{"compound": "Nd2TiVO6 (neodymium titanium vanadium oxide)", "space_group": "C2/c", "method": "ML-HSE06 with spin-orbit coupling where it matters, over all directions", "electron band mass [m_e]": 2.3}
{"compound": "Ag7InBa4Se8S", "space_group": "P-3m1", "method": "ML-r2SCAN+rVV10", "electron band mass [m_e]": 0.22}
{"compound": "C22H25NO5Si", "space_group": "P1", "method": "ML-r2SCAN+rVV10", "electron band mass [m_e]": 10}
{"compound": "AlTlV6O18 (aluminum thallium vanadium oxide)", "space_group": "P-6", "method": "ML-r²SCAN", "electron band mass [m_e]": 4}
{"compound": "RaAlF6 (radium aluminum fluoride)", "space_group": "P42/m", "method": "ML-r2SCAN+U", "electron band mass [m_e]": 14}
{"compound": "BiAgZrRb4F12", "space_group": "P-1", "method": "ML-r²SCAN", "electron band mass [m_e]": 1.7}
{"compound": "Ta4Mn2Bi4Sr4O23", "space_group": "C2/m", "method": "ML-r2SCAN+U", "electron band mass [m_e]": 1.1}
{"compound": "Rb3Sc2CrS6", "space_group": "C2/m", "method": "ML-r²SCAN", "electron band mass [m_e]": 2.3}
{"compound": "RbNaPtSe2 (rubidium sodium platinum selenide)", "space_group": "Imm2", "method": "ML-r2SCAN+rVV10", "electron band mass [m_e]": 0.6}
{"compound": "Ni2MgRaBa2H12", "space_group": "P21", "method": "ML-r²SCAN", "electron band mass [m_e]": 0.9}
{"compound": "Cu2Fe2LiBSb3Te9", "space_group": "P-1", "method": "ML-r²SCAN", "electron band mass [m_e]": 2.0}
{"compound": "BaPbV2O7 (barium lead vanadium oxide)", "space_group": "P21/c", "method": "ML-r2SCAN+rVV10", "electron band mass [m_e]": 6}
{"compound": "SrCuScTe3 (strontium copper scandium telluride)", "space_group": "Pnma", "method": "ML-r2SCAN+rVV10", "electron band mass [m_e]": 0.7}
{"compound": "C18H17N3O2", "space_group": "P-1", "method": "ML-r2SCAN+rVV10", "electron band mass [m_e]": 7}
{"compound": "BiSr4Po2Br", "space_group": "I4/mmm", "method": "ML-r2SCAN+rVV10", "electron band mass [m_e]": 0.3}
{"compound": "C12H9BrClV3O3", "space_group": "Cc", "method": "ML-r2SCAN+rVV10", "electron band mass [m_e]": 13}